Surrogate-model predictions for possibly hypothetical materials.

Q: What does an ML model of a dielectric-dependent hybrid + SOC give for the junction between β-Al$_{0.25}$In$_{0.5}$Ga$_{1.25}$O$_3$ and β-In$_{0.25}$Ga$_{1.75}$O$_3$ on β-Ga$_2$O$_3$($\bar{2}$01) (remark: this method failed a lab check)?
A: The electron barrier from the first layer into the second is 0.00 eV.

Q: What does an ML model of a dielectric-dependent hybrid + SOC give for β-Al0.75Ga1.25O3/β-Al0.75In0.25GaO3 on β-Al1.25Ga0.75O3(010) (remark: this method failed a lab check)?
A: The electron barrier from the first layer into the second is -0.35 eV.

Task: estimate the ML model of a dielectric-dependent hybrid + SOC result for the junction between β-Al$_{1.25}$In$_{0.5}$Ga$_{0.25}$O$_3$ and β-Al$_{1.5}$Ga$_{0.5}$O$_3$ on β-Al$_{1.5}$In$_{0.5}$O$_3$($\bar{2}$01) (remark: this method failed a lab check).
Answer: electron barrier from the first layer into the second 0.54 eV

Q: What does an ML model of a dielectric-dependent hybrid + SOC give for PbSnO3/PbHf0.25Ti0.75O3 on La0.5Y0.5Al0.5Lu0.5O3(001) (remark: this method failed a lab check)?
A: The electron barrier from the first layer into the second is -0.24 eV.